Properties predicted by machine learning for possibly hypothetical materials (not simulated directly):

With ML-r2SCAN, we obtain for K in Ni at 700 K a ΔG_seg (bulk → GB) of -1.99 eV.
With ML-r2SCAN, we obtain for N in hcp Co at 450 K a ΔG_seg (bulk → GB) of -0.56 eV.
Calculations on K in Ta at 850 K with ML-r2SCAN yield a ΔG_seg (bulk → GB) of -1.72 eV.
Calculations on Zr in Mo at 650 K with ML-r2SCAN yield a ΔG_seg (bulk → GB) of -0.61 eV.
Calculations on nitrogen in tungsten at 650 K with ML-r2SCAN yield a ΔG_seg (bulk → GB) of -2.83 eV.
With ML-r2SCAN, we obtain for tungsten in aluminum at 450 K a ΔG_seg (bulk → GB) of -0.36 eV.
Calculations on gallium in aluminum at 550 K with ML-r2SCAN yield a ΔG_seg (bulk → GB) of -0.23 eV.
Calculations on technetium in iridium at 900 K with ML-r2SCAN yield a ΔG_seg (bulk → GB) of -0.06 eV.
Calculations on hydrogen in silver at 500 K with ML-r2SCAN yield a ΔG_seg (bulk → GB) of 0.00 eV.
With ML-r2SCAN, we obtain for beryllium in copper at 700 K a ΔG_seg (bulk → GB) of -0.40 eV.
Calculations on thallium in gold at 500 K with ML-r2SCAN yield a ΔG_seg (bulk → GB) of -0.40 eV.
With ML-r2SCAN, we obtain for O in Al at 900 K a ΔG_seg (bulk → GB) of -0.29 eV.